At the ML-HSE06 level, SrAl2Cl8 (space group I4_1/acd) shows an estimated energy gap of 6.81 eV.
According to ML-HSE06, PuSb2O6 (space group C2) has an estimated energy gap of 2.00 eV.
According to ML-HSE06, Cs16La20S34NO3 (space group I4/m) has an estimated energy gap of 1.49 eV.
At the ML-HSE06 level, BaSr2(PO4)2 (space group R-3m) shows an estimated energy gap of 7.36 eV.
According to ML-HSE06, B4AlAs3Se3 (space group Pmm2) has an estimated energy gap of 1.67 eV.
According to ML-HSE06, K2ReH9 (space group Fdd2) has an estimated energy gap of 6.07 eV.
According to ML-GW (G₀W₀@r2SCAN), Pd2P2O7 (space group C2/c) has an estimated energy gap of 2.94 eV.
At the ML-HSE06 level, Na3LaNp2Se6 (space group C2/m) shows an estimated energy gap of 1.61 eV.
At the ML-HSE06 level, MgFeSb2Si (space group I4mm) shows an estimated energy gap of 0.00 eV.
At the ML-HSE06 level, CaAg4Hg3PbF16 (space group P2_1/c) shows an estimated energy gap of 1.72 eV.
According to ML-HSE06, CeCrF6 (space group R-3) has an estimated energy gap of 3.86 eV.
At the ML-evGW0 level, Tl4CrNiO8 (space group Cc) shows an estimated energy gap of 0.92 eV.